Surrogate-model predictions

1. wurtzite GaN (P63mc), nearest-neighbor pair of interstitial N and a K interstitial: ML-HSE06 energy lowering upon pairing, K_i(+1) + N_i(-1) → K_i–N_i(0) 1.2 eV
2. rutile (TiO2), Cu on Ti's site next to La on Ti's site: ML-HSE06 binding energy of the pair in charge state +1 0.82 eV
3. alpha-quartz SiO2 (P3221), Cu occupying one Si site and the F-on-O substitution side by side: ML-estimated HSE06 equilibrium binding energy at the valence band's top 1.41 eV
4. 4H-SiC, nearest-neighbor pair of Sb in place of one Si atom and substitutional Ba on the Si sublattice: ML-estimated HSE06 stabilization energy of the pair in Ba_Si(-1) + Sb_Si(+1) → Ba_Si–Sb_Si(0) 0.42 eV
5. baddeleyite-type HfO2, nearest-neighbor pair of interstitial Cr and substitutional La on the Hf sublattice: ML-predicted HSE06 (remark: shallow levels aren't counted) position of the 0/-1 level above the VBM 4 eV
6. Hf0.5Zr0.5O2 in hafnia's polar orthorhombic form, with Hf and Zr in alternate (001) planes, As substituting for Hf next to Ga on the Zr site: surrogate HSE06 (remark: shallow levels aren't counted) +1/0 level, VBM-referenced 0.75 eV
7. α-Al2O3 (R-3c), Li on the Al site beside an As_Al substitution: ML-HSE06 (remark: shallow levels aren't counted) transition level below conduction band (+2/+1) 7.57 eV
8. baddeleyite (ZrO2), single Co interstitial paired with P substituting for Zr at nearest-neighbour distance: ML-estimated HSE06 (remark: shallow levels aren't counted) (+1/0) level measured from the valence band maximum 3.77 eV